# Neural-network predictions for real and hypothetical materials (not first-principles results)

Crystal & Theory & Remark & Unrelaxed work of adhesion [J/m²] \\
\hline
HfO$_2$–crystalline Hf$_3$W interface & ML-DFT-r2SCAN & a learned potential made the glass & 3.9 \\
Al$_2$O$_3$–Ga$_3$Y interface & ML-DFT-r2SCAN & a learned potential made the glass & 1.5 \\